Output of a DFT surrogate for known or invented materials:

ML-DFT-HSE06 run on amorphous Si50Sr38Ta12 oxynitride with 32% N (remark: a learned potential made the glass) finished: predicted gap with tail states = 3.93 eV
ML-DFT-r2SCAN run on orthorhombic MgScCu₆Si₂ (space group Cmmm, #65) finished: plasma frequency = 4.99 eV
ML-DFT-r2SCAN run on CaLaAlO4 (space group I4mm), (110) surface finished: adsorption energy of O by r2SCAN = 1.33 eV
ML-r²SCAN+rVV10 run on triclinic Al₃Ge₆Te₅Se₄ (space group P-1, #2) finished: electron effective mass = 0.90 m_e
ML-DFT-r2SCAN run on BaLaMg2Ni (space group P4/mmm) finished: predicted band gap = 0.00 eV
ML-DFT-r2SCAN run on tetragonal CeMn₂Si₂ (space group P4/mmm, #123) finished: plasma frequency = 1.72 eV
ML-DFT-r2SCAN run on orthorhombic La₂Sc₃Ni₅ (space group Cmcm, #63) finished: plasma frequency = 2.55 eV
ML-DFT-r2SCAN run on trigonal Ba₃PNb₅O₁₈ (space group P321, #150) finished: static dielectric constant = 21.4